Machine-learning estimates for known or invented materials (not calculations)

P4/nmm ZrS(001) on F-43m HfPdSn(100) by ML-r2SCAN+rVV10 with HSE06 band edges (remark: this method failed a lab check) => n-type Schottky barrier height 0.14 eV
Na14YBiO12 (22-1) [C2/c] by ML-r2SCAN => ionization potential (IP) 3.12 eV
B-Al-Si-O-N glass (cation ratio B:Al:Si = 45:40:15, N/(N+O) = 0.48) by ML-r2SCAN+rVV10 (remark: a learned potential made the glass) => ρ 2.61 g/cc
BaGd2O4 [Pnma], Ba and Gd on each other's sites, charge: 0 by ML-r2SCAN => close anti-site pair energy 1.94 eV
chalcopyrite BeGeAs2 by ML-r2SCAN => average linear thermal expansion coefficient at 300 K 6.2 ppm/°C
NaFe5O8 [P4_332] by ML-r2SCAN+U (remark: without LO-TO splitting) => highest phonon wavenumber at q = 0 (without LO–TO splitting) 700 cm⁻¹
Ti2Nb15AlPtC10 (014) [P2_1/m] by ML-r2SCAN => work function φ 3.98 eV
1L-PdS2 on a graphite electrode by ML-r2SCAN+rVV10 => unrelaxed work of separation W_sep 0.31 J m-2
RbHfAsS [Pna2_1], Nb dopant on a Hf site by ML-r2SCAN+rVV10 with HSE06 band edges (remark: further charges may be stable) => acceptor level (0/−) above E_v 1.19 eV
Rb3LiCd3Ag2Se6 [I4/mmm], (103) surface, from the bulk band edges by ML-HSE06 => ionization potential (IP) 4.72 eV
Mg3Be3Te5O (11-20) [R3m], from the bulk band edges by ML-r2SCAN => ionization potential (IP) 5.27 eV
Fr2CuCdCl6 [I4/mmm] by ML-HSE06 => predicted band gap 2.39 eV
Ru4Rh2Pt3 [C2/m], (311) surface by ML-r2SCAN => work function φ 5.22 eV
BaZnSe2 [I-42d] by ML-r2SCAN and PBEsol+U => static ε_r 15.8
Cs2GeS3 [Imma] by ML-r2SCAN+rVV10 => predicted band gap 2.59 eV
Zr6Ga3Si [P6_3/m] by ML-r2SCAN => shear modulus G 68 GPa